Approximate values: calculated results with some random noise added.

The predicted metastable E(−/2−) - E_VBM for an aluminum–aluminum defect pair (AlZr–AlZr) in monoclinic ZrO2, using approximate HSE06, is 1.07 eV.
The value we adopt for the approximate HSE06 E(impurity at interface) − E(impurity in bulk Si) of substitutional Bi on the Si site at the GaP/Si(001) interface (1.69×10¹⁴/cm²) is 0.03 eV.
Our approximate r²SCAN+rVV10 estimate of the interfacial work of separation for Fd-3m LaPt2(111) on I4/mcm Mo5Si3(101) is 2.19 J m⁻².
What does approximate HSE06 give for the metastable donor ionization energy (+/0) of a phosphorus–phosphorus defect pair (PIn–PIn) in cubic InP (F-43m, cubic)? 0.9 eV.
